Estimates for ideal, clean interfaces

compound  method  remark  interfacial work of separation [J m⁻²]
Dy (10-10) (P63/mmc) covered by Hf2Ge (112) (I4/mcm)  ML-r2SCAN+rVV10  -  2.8
Ni (111) bonded to CoSi (001) (FeSi structure)  ML-r2SCAN+rVV10  this method has passed no lab check, and failed one on pairs that react  4
Fd-3m HfW2(111) on P-6m2 InSe(0001)  ML-r2SCAN+rVV10  this method failed a lab check: work of separation  2.3
Pt(001) on TaC(001) (rock salt structure)  ML-r2SCAN+rVV10  this method has passed no lab check, and failed one on pairs that react  3.6
SrAgP (10-10) (P63/mmc) covered by GeTe (100) (Fm-3m)  ML-r2SCAN+rVV10  -  0.7
GaF3 (0001) (R-3c) covered by ZrRu (110) (Pm-3m)  ML-r2SCAN+rVV10  this method failed a lab check: work of separation  2.8
TaB2 (10-11) (P6/mmm) covered by Ta4AlC3 (0001) (P63/mmc)  ML-r2SCAN+rVV10  -  4.5
PtSi (011) (Pnma) covered by Ti5Al2C3 (0001) (R-3m)  ML-r2SCAN+rVV10  -  4
PaN (100) (Fm-3m) covered by PrCd (100) (Pm-3m)  ML-r2SCAN+rVV10  -  1.8
LaRh2 (110) (Fd-3m) covered by Ta4AlC3 (0001) (P63/mmc)  ML-r2SCAN+rVV10  -  4.4
W (110) bonded to Sr-terminated SrHfO3 (101) (orthorhombic perovskite structure)  ML-r2SCAN+rVV10  this method failed a lab check: a work of adhesion's change between two substrates  1.2
MgB2 (10-11) (P6/mmm) covered by YNi2 (111) (Fd-3m)  ML-r2SCAN+rVV10  -  3.1
ZrSi (001) (Cmcm) covered by Ir3Si (110) (I4/mcm)  ML-r2SCAN+rVV10  -  5.2
Mg (0001) bonded to GaN (10−10) (wurtzite structure)  ML-r2SCAN+rVV10  this method failed its lab check  1.6
RhTe (10-11) (P63/mmc) covered by Hf5Al3N (0001) (P63/mcm)  ML-r2SCAN+rVV10  -  3.6
ZnGeN2 (010) (Pna21) covered by TiAl3 (112) (I4/mmm)  ML-r2SCAN+rVV10  this method failed a lab check: work of separation  2.8